Estimates for ideal, clean interfaces

Calculations on Pm-3m ErMg(111) on Fd-3m NdPt2(111) with ML-r²SCAN+rVV10 yield a work of separation W_sep of 3.68 J m⁻².
Calculations on fcc Cu(111) on top of hexagonal Ti₂GaC(0001) with ML-r²SCAN+rVV10 yield a work of separation W_sep of 4.25 J m⁻².
With ML-r²SCAN+rVV10, we obtain for NaTl-type LiGa(111) on top of rhombohedral RbLaS₂(101̄1) (remark: this method failed a lab check: work of separation) a work of separation W_sep of 0.55 J m⁻².
Calculations on cubic ScPt₃(111) on top of cubic NaCl(100) with ML-r²SCAN+rVV10 (remark: this method failed a lab check: work of separation) yield a work of separation W_sep of 0.55 J m⁻².
Calculations on R-3m Ti8C5(01-12) on I41/amd Mo2N(001) with ML-r²SCAN+rVV10 yield a work of separation W_sep of 4.98 J m⁻².
With ML-r²SCAN+rVV10, we obtain for cubic ScS(100) on top of orthorhombic SiSe₂(110) (remark: this method failed a lab check: work of separation) a work of separation W_sep of 0.31 J m⁻².
Calculations on hexagonal Co(101̄0) on top of tetragonal Y₂BiO₂(101) with ML-r²SCAN+rVV10 yield a work of separation W_sep of 1.68 J m⁻².
With ML-r²SCAN+rVV10, we obtain for tetragonal Ta₄N₅(001) on top of rock-salt KI(110) (remark: this method failed a lab check: work of separation) a work of separation W_sep of 0.55 J m⁻².